Output of a DFT surrogate for possibly hypothetical materials

[ML-r²SCAN+rVV10] NpTl8Se4S2 [P-6]: shear modulus = 12 GPa